Approximate values: calculated results with some random noise added.

The table lists the approximate r2SCAN meta-GGA ΔE_seg (Si₀.₅Ge₀.₅ bulk → interface) for Be in place of Ge or Si at the interface of Si0.5Ge0.5 on Si(111) (0.65×10¹⁴ per cm²) (remark: the alloy is an ordered stand-in) as about 0.1 eV.
The barrier height for holes going from WSi₂N₄ to BiClTe that approximate r2SCAN+rVV10 with HSE06 band edges assigns to BiClTe on WSi2N4 (remark: this method failed a lab check: barrier for holes) is 0.6 eV.
The value we adopt for the approximate r2SCAN meta-GGA E_mig for 3D diffusion of vacancy-assisted diffusion of substitutional Ti on Mo sites in bcc molybdenum (Im-3m) is about 1.75 eV.
For Ti on Hf's site next to a vacancy of O in HfSiO4 (I41/amd), the approximate r2SCAN meta-GGA double donor level (+2/+1) above E_v is 2.2 eV.
The E_mig for 3D diffusion obtained with approximate r2SCAN meta-GGA for interstitial Cl diffusion in rutile titania (P4₂/mnm, q = -1) (remark: r2SCAN's barrier changed by +0.42 eV from the smaller supercell to the larger, so it may not be converged in the cell's size; In r2SCAN another form that isn't compact lies up to 0.5 eV below the one that the barrier counts from) is about 1.18 eV.
Q: What is the approximate r2SCAN+rVV10 with HSE06 band edges barrier height for holes going from WSeTe to MoS₂ for a vertical MoS₂/WSeTe heterostructure of monolayers (remark: this method failed a lab check: barrier for holes)? A: 1.7 eV.
Checked the approximate r2SCAN meta-GGA binding energy of the solute-vacancy pair (positive when bound) for vacancy-assisted diffusion of substitutional Au on Mo sites in bcc molybdenum (Im-3m) and got 0.68 eV.
Entry for substitutional Se on the As site at the In₀.₂₅Ga₀.₇₅As/GaAs(001) interface (0.78 × 10¹⁴ atoms per square centimeter): approximate r2SCAN meta-GGA ΔE_seg (GaAs bulk → interface) = about -0.2 eV.
Note on interstitial Cu at the Si₀.₅Ge₀.₅/Si(001) interface (1.69 × 10¹⁴ atoms per square centimeter) (remark: another sort of site lies lower; the alloy is an ordered stand-in): energy of an interstitial at the interface relative to the main interface site with approximate HSE06 hybrid DFT is about -0.1 eV.
